Within an ML model of a dielectric-dependent hybrid+SOC, a PbZrO3/Pb0.5Ba0.5ZrO3 heterostructure, (001) orientation, at the in-plane lattice constant of SrZr0.75Hf0.25O3 (remark: this method failed a lab check) is found to have a valence band offset of the first layer with respect to the second layer of 0.28 eV.